ML estimates for materials that may not exist:

[ML-r2SCAN] Co3Fe3Ru4Sc2Y6 (space group P-3m1, no. 164): G = 39.0 GPa
[ML-r2SCAN] AlCaIr2La (space group Imm2, no. 44): G = 37.3 GPa